Estimates for ideal, clean interfaces

ML-predicted r²SCAN+rVV10 gives the TaNi2(110)/HfRu(110) interface a work of separation of 4.68 J/m². ML-predicted r²SCAN+rVV10 gives the Ta(110)/YSF(10-10) interface (remark: this method failed a lab check: work of separation) a work of separation of 1.45 J/m².